crystal & symmetry & system & method & IP [eV] \\
\hline
InSbSe$_{3}$ (001) & #62 & from the bulk band edges & ML-DFT-HSE06 & 5.97 \\